Crystal & Symmetry & Method & Interband ε2 at 0.75 eV \\
\hline
LaTaAl & P4/nmm & ML-r2SCAN meta-GGA & 35.9 \\
HoFe₄P₁₂ & Im3̄ & ML-r2SCAN meta-GGA & 5.12 \\
Nb₄Rh₅Ni & Pmmm & ML-r2SCAN meta-GGA & 67 \\
Ca₂GaSi & R3̄m & ML-r2SCAN meta-GGA & 5.9 \\
vanadium hemicarbide & P4/mmm & ML-r2SCAN meta-GGA & 44.5 \\
TaAuAl & Pnma & ML-r2SCAN meta-GGA & 35.7 \\
MgHfSb₂ & Imma & ML-r2SCAN+rVV10 & 11.9 \\
LaMgRh₄ & F4̄3m & ML-r2SCAN meta-GGA & 67 \\